Estimated by a model fitted to DFT

formula & method & remark & result \\
\hline
Cmcm Pd3S(110) on Fm-3m TaN(100) & ML-r2SCAN+rVV10 & - & work of separation (WoS) 2.49 J m⁻² \\
cubic LaPb3(111) on hexagonal RhTe(10-11) & ML-r2SCAN+rVV10 & - & work of separation (WoS) 1.76 J m⁻² \\
orthorhombic Nb2C(100) on orthorhombic Cu2ZnSiS4(010) & ML-r2SCAN+rVV10 & this method failed a lab check: work of separation & work of separation (WoS) 2.1 J m⁻² \\
orthorhombic FeAl3Si2(001) on orthorhombic TiB(001) & ML-r2SCAN+rVV10 & - & work of separation (WoS) 4.14 J m⁻² \\
tetragonal Na4OI2(001) on cubic SrTe(100) & ML-r2SCAN+rVV10 & - & work of separation (WoS) 0.51 J m⁻² \\
Ni(001)/N-ended MoN(11−20) & ML-r2SCAN+rVV10 & this method has passed no lab check, and failed one on pairs that react & interfacial cleavage energy 2.66 J m⁻² \\
cubic Co2FeSi(110) on trigonal Ag2F(10-10) & ML-r2SCAN+rVV10 & - & work of separation (WoS) 2.21 J m⁻² \\
cubic NbC(100) on trigonal TiTe2(0001) & ML-r2SCAN+rVV10 & - & work of separation (WoS) 0.89 J m⁻² \\
orthorhombic CdUO4(010) on tetragonal CuGaS2(103) & ML-r2SCAN+rVV10 & - & work of separation (WoS) 0.75 J m⁻² \\
cubic Fe3Al(100) on cubic YPd3(111) & ML-r2SCAN+rVV10 & - & work of separation (WoS) 2.91 J m⁻² \\
hexagonal Hf(0001) on tetragonal TiAl(001) & ML-r2SCAN+rVV10 & - & work of separation (WoS) 4.34 J m⁻² \\
cubic RuAl(111) on rhombohedral PdCoO2(0001) & ML-r2SCAN+rVV10 & - & work of separation (WoS) 4.93 J m⁻² \\
cubic PbTiO3(100) on trigonal CaZn2P2(10-11) & ML-r2SCAN+rVV10 & - & work of separation (WoS) 1.21 J m⁻² \\
hexagonal Ru2B3(10-10) on cubic SrF2(110) & ML-r2SCAN+rVV10 & this method failed a lab check: work of separation & work of separation (WoS) 1.04 J m⁻² \\
Be(0001)/ZnWO4(010) & ML-r2SCAN+rVV10 & this method failed a lab check: a work of adhesion's change between two substrates & interfacial cleavage energy 1.1 J m⁻² \\
TiSi2(010) (Fddd) on tetragonal Nb4N5(100) & ML-r2SCAN+rVV10 & - & work of separation (WoS) 2.37 J m⁻² \\
Ca(111)/PbWO4(001) & ML-r2SCAN+rVV10 & this method failed a lab check: a work of adhesion's change between two substrates & interfacial cleavage energy 1.48 J m⁻² \\
orthorhombic CaTi2O4(010) on tetragonal Hf3Ge2(111) & ML-r2SCAN+rVV10 & - & work of separation (WoS) 2.31 J m⁻² \\
cubic Ir3Ge7(100) on tetragonal BiOF(001) & ML-r2SCAN+rVV10 & this method failed a lab check: work of separation & work of separation (WoS) 0.47 J m⁻² \\
tetragonal TiAl(110) on orthorhombic TiB(001) & ML-r2SCAN+rVV10 & - & work of separation (WoS) 3.55 J m⁻² \\
P4mm BaTiO3(100) on P43212 Cu2S(101) & ML-r2SCAN+rVV10 & - & work of separation (WoS) 0.73 J m⁻² \\
Cu(111)/B-ended MoB2(0001) & ML-r2SCAN+rVV10 & this method has passed no lab check, and failed one on pairs that react & interfacial cleavage energy 3.25 J m⁻² \\
hexagonal Sr(10-10) on cubic Ni3Si(100) & ML-r2SCAN+rVV10 & - & work of separation (WoS) 2.48 J m⁻² \\
cubic CoSi2(110) on cubic VTc(110) & ML-r2SCAN+rVV10 & - & work of separation (WoS) 4.82 J m⁻² \\